Calculated results with some random noise added

Sr at a site normally held by Hf directly beside Y at a site normally held by Hf in polar orthorhombic HfO2 in Pca21 was studied in approximate HSE06, where its binding energy of the neutral pair equals 0.84 eV.